Crystal	Symmetry	System	Functional	Remark	(0/−1) defect level above the top of the valence band [eV]
BeCdS$_2$	I$\bar{4}$2d	Cd-on-S antisite defect	ML-HSE06	further charges may be stable	3.21